Compound, Symmetry, System, Method, Remark, Result
orthorhombic CdF2, "Pnnm, orthorhombic", -, ML-r2SCAN meta-GGA, -, mean linear CTE at 300 K 11.9 ppm/K
orthorhombic Dy5Mg2Te2, "Cmce, orthorhombic", -, ML-r2SCAN meta-GGA, -, intrinsic resistivity at 300 K 152 μΩ·cm
film of amorphous Ga0.8Si0.2O1.6 on germanium, -, -, ML-r2SCAN with hybrid band edges, a learned potential made the glass; this method failed a lab check, "conduction band offset (CBO, Ga0.8Si0.2O1.6 relative to Ge) 0.93 eV"
monoclinic Pb5S2I6 (10-1) surface, "C2/m, monoclinic", from the bulk band edges, ML-HSE06 hybrid DFT, -, E_vac − E_VBM 6.22 eV
(SiO2)0.907(P2O5)0.071(Al2O3)0.022 glass, -, -, ML-r2SCAN+rVV10, a learned potential made the glass, ΔE_form -2.88 eV per atom
amorphous Al91Nb6Ti3 oxide, -, -, ML-r2SCAN with HSE06's shift, a learned potential made the glass; this method failed a lab check, estimated Tauc band gap 4.42 eV
hexagonal PrRhTe, "P-62m, hexagonal", -, "ML-r2SCAN, quasi-harmonic to first order", -, r2SCAN-calculated average linear thermal expansivity at T = 300 K 14.5 ppm/K
triclinic TiNb4MoO8, "P1, triclinic", "Ti–Nb antisite pair, charge: 0", ML-r2SCAN+U, -, antisite pair formation energy (nearby sites) 0.10 eV
SiSn4Ge7, P-62c, -, ML-r2SCAN meta-GGA, -, low-frequency dielectric constant 17.4
CoB, Cmcm, -, ML-r2SCAN meta-GGA, -, intrinsic resistivity at 300 K 10.5 μΩ·cm
tetragonal Sc9In3N2, "P4/mmm, tetragonal", -, ML-r2SCAN+rVV10, -, estimated bandgap energy 0.00 eV
rhombohedral TiAl8C7, "R-3m, rhombohedral", "Vac_{C}^0 defect, C-rich", ML-r2SCAN meta-GGA, -, formation energy E_f 0.42 eV
tetragonal Lu3Si2, "P4/mbm, tetragonal", "Lu vacancy (Vac_{Lu}) diffusion, path: the easiest", ML-r2SCAN on a learned potential's paths, -, migration barrier 1.60 eV
monoclinic Nd2WO6, "P2/c, monoclinic", -, ML-r2SCAN meta-GGA, -, effective mass of a hole (m*h) 5.3 m0
trigonal In3SBr7, "P3m1, trigonal", -, ML-r2SCAN+rVV10, -, effective mass of a hole (m*h) 3.8 m0
triclinic La2MnOsO6, "P1, triclinic", -, ML-r2SCAN+U, without LO-TO splitting, highest phonon wavenumber at q = 0 (without LO–TO splitting) 676 cm⁻¹